Q: What does ML-DFT-r2SCAN give for Ti₂TcO₆ [I4₁/a, no. 88]?
A: The valence-band hole effective mass is 3.7 m_e.

Q: What does ML-r2SCAN+rVV10 give for yttrium iodide [R3̄, no. 148]?
A: The valence-band hole effective mass is 1.13 m_e.